A fitted model's guesses for possibly hypothetical materials (not calculations):

ML-r2SCAN+rVV10 predicts that GdLa3O in Pm-3m has a magnetisation of 0.002 T.